Output of a DFT surrogate for materials that may not exist:

formula & symmetry & method & result \\
\hline
Co3PdSb12 & R-3 & ML-r²SCAN & plasma frequency 2.1 eV \\
Pd2CuS4 & Fd-3m, cubic & ML-r2SCAN+rVV10 & plasma frequency 2.8 eV \\
TiPd4Pt & C2/m & ML-r²SCAN & plasma frequency 4.1 eV \\
Pt9Pd4Hf2 & P6_3/mcm, hexagonal & ML-r²SCAN & plasma frequency 3.4 eV \\
CrScZrYS6 & Ibam, orthorhombic & ML-r2SCAN+rVV10 & plasma frequency 1.1 eV \\
Au7Pd2La3 & R-3m, rhombohedral & ML-r²SCAN & plasma frequency 3.4 eV \\
Ga5Ni3Hf2 & Cmc2_1, orthorhombic & ML-r²SCAN & plasma frequency 3.4 eV \\
MoHfN2 & I4mm, tetragonal & ML-r²SCAN & plasma frequency 2.4 eV \\
Zn4Pt3Pd & R3, rhombohedral & ML-r²SCAN & plasma frequency 4.9 eV \\
SrGa2Al2 & I4/mmm & ML-r²SCAN & plasma energy in r2SCAN 4.5 eV \\
Pd8NiCr2 & C2/m, monoclinic & ML-r²SCAN & plasma frequency 2.7 eV \\
Zn2Pt3Sr2 & C2/m, monoclinic & ML-r²SCAN & plasma frequency 4.0 eV \\
LiMnRuO4 & P3121 & ML-r2SCAN+U & plasma frequency 0.9 eV \\
Fe4ThCaB10 & P-4m2, tetragonal & ML-r2SCAN, from the Fermi surface & mean plasma frequency 1.8 eV \\
Zn6V3AlHf8 & P6_3/mmc, hexagonal & ML-r²SCAN & plasma frequency 1.6 eV \\
La5RuRh4 & P4/mmm & ML-r²SCAN & plasma frequency 3.4 eV \\
Zn8Ca3Sr3Ba4 & P2_1/c, monoclinic & ML-r²SCAN & plasma frequency 1.9 eV \\
Ti4Gd4Li2S5O5 & P4/nmm, tetragonal & ML-r2SCAN+U & plasma frequency 1.7 eV \\
Ni2AuGa & P4/mmm & ML-r²SCAN & plasma frequency 3.0 eV \\
Ba2AgAu3Sn4 & P-4m2 & ML-r²SCAN & plasma frequency 4.7 eV \\
Pd14ZrCo & P4/mmm, tetragonal & ML-r²SCAN & plasma frequency 4.2 eV \\
Pd7SbAs2 & I4/mmm & ML-r²SCAN & plasma frequency 4.4 eV \\
NdCo2B2 & P21/c & ML-r²SCAN & plasma frequency 2.1 eV \\
Sn2Ga3Pt2 & P6_3/mmc, hexagonal & ML-r²SCAN & plasma frequency 5.3 eV \\